Estimates, from a fitted model

For each compound: ML-estimated lattice constant c [Å]; ML-estimated shear modulus [GPa]
Ni₆P₀.₅₂Ge₂.₄₈ (#189) = 4.35 53
MgNi₃ (#123) = 8.2 58
Cs₃Sb₂Br₃.₅I₅.₅ (#164) = 9.6 6.9
Ge₆HfMn₆ (#191) = 7.9 96
K₀.₈₅Na₀.₁₅TmS₂ (#166) = 25.4 30.5
B₄GdO₁₂Sc₃ (#155) = 9.5 61
In₃Mn₁₀ (#176) = 3.97 43.4
C₆Cu₃IrN₆ (#162) = 6.8 12.1
BO₄ScZn (#166) = 14.7 70
Cr₃Na₃O₉Sc₂ (#167) = 16.4 86
CoO₄SrY (#139) = 11.9 73
KTe₃ (#165) = 8.0 9.6
MgRbSb (#129) = 8.2 14.9
Ba₄CaNb₄O₁₅ (#164) = 11.5 64
B₂Li₅Sb₄ (#166) = 11.3 16.6
Se₃Tl₅ (#87) = 9.4 10.4
La₀.₂₇Pb₀.₇₃MnO₃ (#167) = 13.2 75
Ba₃Ta₂Zn₀.₄₁Cd₀.₅₉O₉ (#164) = 7.9 67
Sr₃.₅Ba₁.₅Ga₅Pb (#187) = 10.8 22.3
Al₂HfPd₂ (#139) = 9.3 53
Au₂Cu₉Y (#194) = 9.0 46.7
FeNd₃O₈Zn₂ (#166) = 15.2 67
I4/m Ta3.7Ni5.3P4 = 4.21 93
BaFe₂Si₂ (#139) = 11.9 47.5
P63/mmc AlCGeV = 14.0 95
CEr₆S₁₂Tl (#148) = 11.0 28.1
As₇Li₂Ni₁₂ (#174) = 3.45 47.7
FeMnP₀.₇₉Si₀.₂₁ (#189) = 4.20 85
Ag₃Sr₇ (#186) = 10.7 7.7
P-62m RbMgCS3F = 7.6 15.1
Pb₀.₂₈Fe₀.₇₂Na₂GeSe₄ (#121) = 9.0 12.0
SmFeS₀.₀₁O₆Te₀.₉₉ (#147) = 7.1 64